Surrogate-model predictions

Ag(111)/YPO4(100) | ML-predicted r²SCAN+rVV10 (remark: this method failed a lab check: a work of adhesion's change between two substrates) | interfacial cleavage energy 0.66 J m⁻²
NaTmS2(0001) covered by cubic ZnS(111)B | ML-predicted r²SCAN+rVV10 | work of separation (WoS) 0.85 J m⁻²
P212121 BaGeO3(001) on R-3m Cs2O(0001) | ML-predicted r²SCAN+rVV10 | work of separation (WoS) 0.28 J m⁻²
P63/mmc ZrNi3(10-10) on P63/m Nb3S4(11-20) | ML-predicted r²SCAN+rVV10 | work of separation (WoS) 2.2 J m⁻²
Fd-3m ZrMo2(111) on Pm-3m TbMg(111) | ML-predicted r²SCAN+rVV10 | work of separation (WoS) 3.67 J m⁻²
SnSe(100) (Pnma) covered by Co2MnSi(211) | ML-predicted r²SCAN+rVV10 (remark: this method failed a lab check: work of separation) | work of separation (WoS) 1.57 J m⁻²
CrB4(101) covered by Hf5Si3(10-10) | ML-predicted r²SCAN+rVV10 | work of separation (WoS) 4.01 J m⁻²
YbIn(110) covered by Nb2B3(010) | ML-predicted r²SCAN+rVV10 | work of separation (WoS) 3.09 J m⁻²
V2C(010) covered by SrPd5(11-21) | ML-predicted r²SCAN+rVV10 | work of separation (WoS) 3.85 J m⁻²
Ru(0001)/V-terminated V3Si(001) | ML-predicted r²SCAN+rVV10 (remark: this method has passed no lab check, and failed one on pairs that react) | interfacial cleavage energy 5.11 J m⁻²
Pnma Pt2Ge3(100) on I41/amd TbVO4(110) | ML-predicted r²SCAN+rVV10 (remark: this method failed a lab check: work of separation) | work of separation (WoS) 1.04 J m⁻²
CsF(100) covered by CaO(100) | ML-predicted r²SCAN+rVV10 | work of separation (WoS) 0.33 J m⁻²
TaNi2(112) covered by FePt(001) | ML-predicted r²SCAN+rVV10 | work of separation (WoS) 5.03 J m⁻²
Os(0001) covered by K(100) | ML-predicted r²SCAN+rVV10 | work of separation (WoS) 1.15 J m⁻²
Fd-3m LuRh2(111) on P-3m1 MgBe2N2(0001) | ML-predicted r²SCAN+rVV10 (remark: this method failed a lab check: work of separation) | work of separation (WoS) 1.93 J m⁻²
cubic SrZrO3(100) covered by KTbS2(0001) | ML-predicted r²SCAN+rVV10 | work of separation (WoS) 0.42 J m⁻²